| compound | space group | case | method | remark | result |
|---|---|---|---|---|---|
| Ca₃LiMg₃S₈Y | R3̄m, rhombohedral | vacancy on the Y sublattice (VY), in the growth environment that most promotes this defect | ML-r2SCAN with HSE06 band edges | further charges may be stable | defect formation enthalpy with the Fermi energy at midgap 1.6 eV |
| WSeS | P-3m1 | W vacancy, in the growth that favours it most | ML-r2SCAN+rVV10 with HSE06 band edges | further charges may be stable | defect formation enthalpy with the Fermi energy at midgap 3.9 eV |
| Y2Ge2O7 | Fd-3m | Y on Ge's site, in the growth that favours it most | ML-r2SCAN with HSE06 band edges | further charges may be stable | defect formation enthalpy with the Fermi energy at midgap 2.0 eV |
| Ca₄GeN₄ | P2₁/c, monoclinic | H interstitial (Hᵢ) | an ML model of the study of a defect (r2SCAN, against HSE06's band edges) | further charges may be stable | formation energy of the defect with the Fermi level at mid-gap, under growth conditions that favour it 0.2 eV |